Compound	Symmetry	Theory	Colour CIELAB (L*)
Sc$_{2}$ZrPt$_{8}$	Immm	ML-DFT (r2SCAN)	79.1